Surrogate-model predictions for materials that may not exist.

Calculations on the (100) facet of V2FeCu4Sb [No. 59] with ML-RPBE yield an adsorption energy of S by RPBE of -2.1 eV. With ML-r²SCAN+rVV10, we obtain for LaCuO2(01-12) [R-3m]/Na3AgO2(110) [Ibam] (remark: this method failed a lab check) a work of separation of 1.0 J/m². Calculations on the (112) facet of W2CuAl5 [No. 115] with ML-r²SCAN yield a surface energy of 2.0 J/m2. Calculations on Se32Te30W24S14 glass with ML-r²SCAN+rVV10 (remark: a learned potential made the glass) yield a density of 6.2 g/cm³.